These calculated values have been blurred a little, so none is exact.

With the approximate r2SCAN meta-GGA functional, the three-dimensional diffusion barrier (upper limit) for antimony hopping between interstitial positions in β-Ga₂O₃ (+5 charge state) (remark: r2SCAN's barrier changed by +0.42 eV from the smaller supercell to the larger, so it may not be converged in the cell's size; In r2SCAN a form with the displaced host atom further from the guest, or the host further rearranged, lies up to 0.7 eV below the lowest compact form; The r2SCAN search in 90 sites also met a path whose top is at only about 1.3 eV) works out to 3.20 eV.
We report the approximate r2SCAN (Ansatz, on VASP's structure, k points: 3) dopant segregation energy referenced to the bulk for sample 18 of the Si/amorphous Ti₀.₅₀Si₀.₅₀ junction with Si replaced by C at site 12 of the film (neighbour shell of 8 Ti and 1 Si) as about 0.11 eV.
The value we adopt for the approximate r2SCAN meta-GGA (+1/-2) charge transition level above the VBM of a defect pair of a vacant scandium site and zirconium at the scandium position in cubic Sc₂O₃ (remark: the host may rearrange around Zr_Sc–v_Sc(+1)) is about 0.7 eV.
Turning to P63/mmc Nb2GaC(0001) on 6H SiC(0001)B (remark: this method failed a lab check: a barrier's change between two metals on one substrate), the approximate r2SCAN+rVV10 with HSE06 band edges hole injection barrier amounts to 2.2 eV.
As for B incorporated on Ge or Si sites at the boundary between the Si₀.₅Ge₀.₅ layer and the underlying Si(001) (0.84×10¹⁴ atoms/cm²) (remark: the alloy is an ordered stand-in), the E_seg (from bulk Si) with approximate r2SCAN meta-GGA comes out at about -0.10 eV.
The approximate HSE06 hybrid DFT value of the pair binding energy (neutral defects, > 0 is attractive) for a defect pair of lanthanum at the aluminum position and germanium at the aluminum position in alpha-Al₂O₃ (R3̄c, rhombohedral) is 0.1 eV.
The approximate r2SCAN meta-GGA number for the strongest segregation energy of the Ru(Mn) alloy at 600 K is -0.29 eV.
Modelling the zirconium–vacancy pair moving on the tungsten sublattice in bcc W with approximate r2SCAN meta-GGA, one finds that the E_a for diffusion is 5.25 eV.
Approximate HSE06 hybrid DFT | a defect pair of titanium at the magnesium position and fluorine at the oxygen position in B1 MgO | pair binding energy (neutral defects, > 0 is attractive) | about 0.0 eV
Modelling interstitial H next to interstitial N in monoclinic HfO2 (P21/c) (remark: H_i–N_i(-2) can rearrange into a lower defect; the host may rearrange around H_i–N_i(-2); H_i–N_i can rearrange into a lower defect) with approximate r2SCAN meta-GGA, one finds that the metastable (-1/-2) charge transition level above the VBM is about 2.24 eV.
When Sc replacing Al or Ga at the interface of AlN grown on GaN(0001) (2.85×10¹⁴ atoms/cm²) is treated with approximate r2SCAN meta-GGA, the bulk-to-interface segregation energy ΔE_seg (AlN bulk reference) is about -0.02 eV.
At the approximate r2SCAN meta-GGA level, the unrelaxed interfacial separation energy per unit area for largely disordered strontium deposited on a-Al₂O₃, interfacial oxygen 4.5 nm⁻² (remark: a learned potential made the glass) is about 2.5 J/m².
In the approximate HSE06 hybrid DFT description of a vacant nitrogen site in wurtzite AlN, the (+3/+2) charge transition level below the CBM is about 5.04 eV.
[approximate HSE06 hybrid DFT] The pair binding energy (Fermi level in the middle of the gap, > 0 is attractive) for F on O's site next to a vacancy of O in cubic Y2O3 (Ia-3) is about -0.65 eV.
Estimated E_seg per defect for the (110) twist grain boundary (Σ = 3) of Cu with its lattice site of large atomic volume left vacant (approximate r2SCAN (VASP, on a learned potential's structure, cutoff ev: 450, mesh ang: 32)): -0.22 eV.
In approximate HSE06+SOC, the ΔE_v (Al₀.₇₅Ga₀.₂₅N relative to GaN) associated with the Ga₀.₂₅Al₀.₇₅N/gallium nitride heterojunction, (0001) orientation, at the in-plane lattice constant of AlN (remark: this method failed a lab check: barrier for holes) is about -0.8 eV.
Note on a scandium–oxygen divacancy in cubic Sc₂O₃ (Ia3̄, cubic): pair binding energy (Va_O (q = +2) + Va_Sc (q = -3) ⇌ (Va_O–Va_Sc) (q = -1), > 0 is attractive) with approximate PBE0 is 2.58 eV.
Checked the approximate HSE06 hybrid DFT (0/-2) charge transition level above the VBM for a defect pair of silicon at the zirconium position and silicon at the zirconium position in m-ZrO₂ (remark: some electrons of Si_Zr–Si_Zr(-2) may be the host's own) and got about 4.71 eV.
